Nb (110) contact to AgInSe2 (101)
functional: ML-r²SCAN+rVV10 with HSE06 band edges
remark: this method failed a lab check
electron barrier: -0.1 eV